Source of all values: a machine-learned model estimating the named method's output, not calculations or measurements. Some random noise has been added.

For the cluster binding energy (isolated neutral vacancy and dopants minus the neutral cluster) for the vacancy-dopant cluster AlSbV in diamond-cubic germanium, the surrogate HSE06 value is 2.54 eV.
Question: For a complex of a Pd substitutional on Ge and a Nb interstitial defect in zinc-blende SiGe (ordered mixed crystal), what is the binding energy (positive if they attract) (between neutral defects) in surrogate HSE06? Answer: about 2.15 eV.
In surrogate HSE06, the binding energy (positive if they attract) (between neutral defects) associated with the complex formed by a substitutional As atom and a substitutional Al atom in Ge is 1.4 eV.
If you need the binding energy (positive if they attract) (between neutral defects) for a complex of a substitutional S impurity and a substitutional Se impurity in diamond-cubic germanium (Fd-3m), surrogate HSE06 gives 1.80 eV.
With surrogate HSE06, the pairing energy for neutral defects (energy cost of separating the pair) for the Pt-W pair (Pt_Ge–W_Si) in zinc-blende SiGe (F-43m, an ordered alloy) is 0.4 eV.
For the B–Ta complex (B_Ge–Ta_i) in zinc-blende SiGe (alloy in an ordered configuration), surrogate HSE06 gives the pair binding energy (isolated defects minus complex) for neutral pair from neutral constituents as 1.1 eV.
What does surrogate HSE06 give for the pairing energy (neutral defects, positive if bound) of Cr on Ge's site next to S on Ge's site in zinc-blende SiGe (F-43m, an ordered alloy)? about 1.86 eV.
Evaluating the pairing energy (neutral pair from neutral constituents, energy released on pairing) for a Li–Mn defect pair (Li_Si–Mn_i) in Si-I with surrogate HSE06 gives 2.7 eV.
In this work, the total binding energy (fully separated minus clustered, neutral charge states throughout) for a monovacancy with three Mg and one B substituted in its first shell in diamond cubic Si (#227) at the surrogate HSE06 level is about 4.74 eV.
The surrogate HSE06 number for the total binding energy of the vacancy-centred AlSeV cluster in diamond cubic Si (remark: all defects neutral) is 4.3 eV.
For the full dissociation energy (cost of separating the cluster into a vacancy and individual dopants, all neutral) of a complex of one vacancy and one Sn and three Se on adjoining lattice sites in diamond-cubic germanium, surrogate HSE06 yields 6.82 eV.
Note on a vacant Si site next to Si-site Cu in zinc-blende SiGe (ordered mixed crystal): E_bind (neutral defects, positive if bound) with surrogate HSE06 is 1.5 eV.
Entry for Zr on a lattice site complexed with the Pt interstitial in Ge: surrogate HSE06 binding energy E_b for neutral defects (positive = bound) = 2.6 eV.
The binding energy (positive if they attract) (between neutral defects) for As on Si's site next to interstitial S in diamond cubic Si (Fd-3m), according to surrogate HSE06, is about 0.5 eV.
The value we adopt for the surrogate HSE06 binding energy (positive if they attract) (between neutral defects) of Ni on Si's site next to interstitial Al in diamond cubic Si (Fd-3m) is about 2.30 eV.
